Machine-learning estimates, not calculations

[surrogate r2SCAN+rVV10] P6/mmm TaB2(10-12) on Pm-3n Nb3Ge(110): interfacial work of separation = 4.57 J/m²